According to ML-r2SCAN+rVV10, bilayer InSI (remark: this method failed a lab check) has a work of separation of 0.208 J m⁻². According to ML-HSE06 + SOC, the In$_x$Ga$_{1-x}$As (x = 0.25)–Al$_{0.25}$Ga$_{0.75}$As$_{0.5}$Sb$_{0.5}$ heterointerface on In$_{0.25}$Ga$_{0.75}$As(001) (remark: this method failed a lab check) has a valence band discontinuity ΔE$_v$ (positive if higher in In$_{0.25}$Ga$_{0.75}$As) of -0.39 eV. At the ML-r2SCAN on a learned potential's paths level, copper vacancy (Va$_{Cu}$) diffusion in orthorhombic BaCu$_2$ [Imma] (path: the easiest) shows a migration energy of 0.75 eV. At the ML-r2SCAN+rVV10 level, orthorhombic Zn$_2$TaN$_3$ [Cmc2$_1$] shows a bulk modulus K of 163 GPa. At the ML model of a dielectric-dependent hybrid + SOC level, the CaHfO$_3$–PbTi$_x$Ge$_{1-x}$O$_3$ (x = 0.5) heterointerface on KTa$_{0.25}$Sb$_{0.75}$O$_3$(001) (remark: this method failed a lab check) shows a conduction band discontinuity ΔE$_c$ (positive if higher in PbTi$_{0.5}$Ge$_{0.5}$O$_3$) of -2.13 eV. At the ML-hybrid DFT (HSE06) level, a (100) slab of monoclinic Tl$_3$F$_8$ [P2$_1$/c] (from the bulk band edges) shows a VBM depth below vacuum of 9.29 eV. At the ML-DFT (r2SCAN) level, YIn on amorphous Al2O3 (remark: a learned potential made the glass; this method failed a lab check) shows an effective metal work function of 3.47 eV. At the ML-hybrid DFT (HSE06) level, Sb on Cu's site in BaCuSeF [P4/nmm] (remark: further charges may be stable) shows a donor level (+1/0) above E$_v$ of 1.01 eV.